formula; symmetry; system; functional; remark; result
F-43m InSb(110) on Pm-3m SrTiO3(110); -; -; ML-r2SCAN+rVV10 with HSE06 band edges; -; valence band step from SrTiO3 to InSb 2.88 eV
Cu3S2Se2V; Cmm2, No. 35; Cu-site vacancy (v_Cu); ML-HSE; further charges may be stable; trap level Et − Ev (0/−1) 0.08 eV
K3NbSe4; Pnma; Mo on Nb's site; ML-HSE; further charges may be stable; trap level Et − Ev (0/−1) 2.10 eV
PtS; C2/c; -; ML-r2SCAN+rVV10; -; incompressibility 149 GPa
NaErO2; C2/c; interstitial H, in the growth that favours it most; ML-r2SCAN with HSE06 band edges; further charges may be stable; formation energy for EF in the middle of the band gap 1.30 eV
Sr2PdIr4Sn3; P-4m2; -; ML-r²SCAN; -; plasma frequency 2.86 eV
In0.125Ga0.875As/ZnSe, coherently strained to (110)-oriented Ge; -; -; ML-HSE06+SOC; this method failed a lab check; valence band step from ZnSe to In0.125Ga0.875As 1.03 eV
GaMg5Zr6; Cmmm, No. 65; -; ML-r²SCAN; -; plasma frequency 2.45 eV